According to ML-r²SCAN, the (10-14) surface plane of rhombohedral ZnCo₈B₁₆W₇ (space group R-3m) has a work function φ of 4.80 eV.
According to ML-r2SCAN+rVV10, monolayer InSe on 1T-TaSe2 has an ideal work of separation (unrelaxed) of 0.24 J/m^2.
According to ML-r²SCAN, cubic NaTl₂ScF₆ (space group Fm-3m) has a high-frequency dielectric constant ε_∞ (r2SCAN) of 2.95.
At the ML-r2SCAN with HSE06's shift level, amorphous Sn₇₇Ge₁₈As₅ (remark: a learned potential made the glass; this method failed a lab check) shows a predicted Tauc band gap of 0.31 eV.
According to ML-r2SCAN+rVV10, 2L-Cu₃Te₂O₆Br₂ (remark: this method failed a lab check) has an interfacial work of separation of 0.272 J/m^2.
At the ML-r²SCAN level, BaCaAlF7 (space group P2/c) (remark: without LO-TO splitting) shows a highest optical phonon frequency at Γ of 657 cm^-1.
According to ML-r2SCAN+rVV10, the (012) surface plane of orthorhombic Ba₃AgAu (space group Pnma) has a γ_surf of 0.49 J/m^2.
At the ML-r2SCAN+rVV10 level, Al(111) on Zr-ended CaZrO3(010) (orthorhombic perovskite structure) (remark: this method failed a lab check) shows an ideal work of separation (W_sep) of 1.21 J/m^2.
According to ML-r²SCAN, the (001) surface plane of tetragonal AgSb₂O₄ (space group P4/ncc) has an ionisation energy of 4.98 eV.
At the ML-r²SCAN level, Na2NiO3 (space group Fddd) shows a predicted bandgap of 1.20 eV.
According to ML-r2SCAN+rVV10, tetragonal Fr₂TaOCl₅ (space group I4mm) has a bulk modulus B of 17.4 GPa.
At the ML-r2SCAN+rVV10 level, monoclinic Se₁₁Te (space group P2) (temperature: 300) shows an isotropic average of the lattice thermal conductivity tensor at 300 K without isotopic disorder (phonon Boltzmann equation, r2SCAN meta-GGA) of 1.19 W/mK.